Machine-learning estimates, not calculations

According to estimated r2SCAN+rVV10, an Y(0001)/Y₂SiO₅(001) stack (remark: this method failed a lab check: a work of adhesion's change between two substrates) has a work of separation of 1.52 J m⁻². According to estimated r2SCAN+rVV10, tetragonal SrGa₄(101)/orthorhombic Ru₂Si(100) has a work of separation of 3.72 J m⁻². According to estimated r2SCAN+rVV10, tetragonal InBi(001)/orthorhombic Si₂CN₄(100) (remark: this method failed a lab check: work of separation) has a work of separation of 0.52 J m⁻². At the estimated r2SCAN+rVV10 level, cubic Li₂Se(110)/rhombohedral LaAlO₃(11-20) shows a work of separation of 1.17 J m⁻². According to estimated r2SCAN+rVV10, hexagonal Zr₅Al₃C(0001)/tetragonal Ta₄N₅(100) has a work of separation of 3.38 J m⁻². At the estimated r2SCAN+rVV10 level, monoclinic TaSe₃(10-1)/hexagonal BaAg₅(0001) shows a work of separation of 1.09 J m⁻². According to estimated r2SCAN+rVV10, B2 ThTe(110)/rhombohedral KNdS₂(10-11) (remark: this method failed a lab check: work of separation) has a work of separation of 0.74 J m⁻². At the estimated r2SCAN+rVV10 level, tetragonal Zr₃Si(100)/monoclinic InGa₃N₄(010) [wurtzite (11-20)] (remark: this method failed a lab check: work of separation) shows a work of separation of 3.51 J m⁻². At the estimated r2SCAN+rVV10 level, orthorhombic Ni₂Si(101)/C49 ZrSi₂(021) shows a work of separation of 3.4 J m⁻². According to estimated r2SCAN+rVV10, trigonal Ta₂C(0001)/orthorhombic BaPd(111) has a work of separation of 2.47 J m⁻². According to estimated r2SCAN+rVV10, a Re(0001)/diamond-structured C(001) stack (remark: this method failed its lab check) has a work of separation of 4.53 J m⁻². According to estimated r2SCAN+rVV10, orthorhombic BiVO₄(010)/ε-ZnO₂H₂(001) has a work of separation of 1.12 J m⁻². According to estimated r2SCAN+rVV10, orthorhombic Ir₃Si₄(100)/monoclinic Ni₃Sn₄(100) has a work of separation of 2.85 J m⁻². At the estimated r2SCAN+rVV10 level, Imma BaAg2(112) on Im-3m V(100) shows a work of separation of 2 J m⁻². According to estimated r2SCAN+rVV10, B2 NdCd(110)/cubic LaCd(100) has a work of separation of 1.82 J m⁻². According to estimated r2SCAN+rVV10, cubic ScSe(100)/cubic Pd₃Sn(100) has a work of separation of 2.61 J m⁻².